* BiScS3 (P21/m), Fe on the Sc site, growth conditions most conducive to defect formation: ML-r2SCAN+rVV10 with HSE06 band edges (remark: further charges may be stable) formation energy with Fermi level in mid gap 0.66 eV
* Ca6Co7O16 (I-43d), Co and Ca on each other's sites, charge: 0: ML-r2SCAN energy to exchange two nearby atoms 2.07 eV
* Np3Ga2O7F7 (I212121): ML-r2SCAN shear modulus 48.3 GPa
* Li3Zn2Be2Al3Se10(102) (P21): ML-r2SCAN surface energy 0.43 J/m²